Estimated by a model fitted to DFT

tetragonal Bi₂O₂Se (112) with a cubic Nb (100) overlayer / ML-r2SCAN+rVV10 (remark: this method failed a lab check: work of separation) / work of separation per unit area 3.3 J/m2
orthorhombic Ca₂Sn (100) with an orthorhombic Pd₃B (110) overlayer / ML-r2SCAN+rVV10 (remark: this method failed a lab check: work of separation) / work of separation per unit area 2.3 J/m2
cubic MgAu (110) with a tetragonal Ta₃B₂ (100) overlayer / ML-r2SCAN+rVV10 / work of separation per unit area 2.7 J/m2
Pnma Fe3C(010) on R-3m SnSb2Te4(0001) / ML-r2SCAN+rVV10 (remark: this method failed a lab check: work of separation) / work of separation per unit area 1.6 J/m2
cubic MgAu (100) with an orthorhombic SrSn (001) overlayer / ML-r2SCAN+rVV10 / work of separation per unit area 1.7 J/m2
cubic Nb₃Ge (111) with a hexagonal V₂AlC (0001) overlayer / ML-r2SCAN+rVV10 / work of separation per unit area 4.3 J/m2
cubic Be₂C (111) with a cubic PrHg (111) overlayer / ML-r2SCAN+rVV10 (remark: this method failed a lab check: work of separation) / work of separation per unit area 1.3 J/m2
Im-3m Nb(110) on Pnma Ca2Sn(100) / ML-r2SCAN+rVV10 (remark: this method failed a lab check: work of separation) / work of separation per unit area 1.5 J/m2
tetragonal AgGaSe₂ (101) with a tetragonal CoGa₃ (001) overlayer / ML-r2SCAN+rVV10 (remark: this method failed a lab check: work of separation) / work of separation per unit area 1.3 J/m2
hexagonal NbSe₂ (0001) with a cubic TaC (100) overlayer / ML-r2SCAN+rVV10 / work of separation per unit area 1.4 J/m2
cubic YAg (100) with a hexagonal NiSb (101̄0) overlayer / ML-r2SCAN+rVV10 / work of separation per unit area 2.5 J/m2
hexagonal LaGa₂ (0001) with a cubic Cu₃Au (100) overlayer / ML-r2SCAN+rVV10 / work of separation per unit area 2.9 J/m2